| Compound | Theory | Interfacial energy σ [J m-2] |
|---|---|---|
| film of TiCu2Al on BP (110) | ML-DFT (r2SCAN) | 1.54 |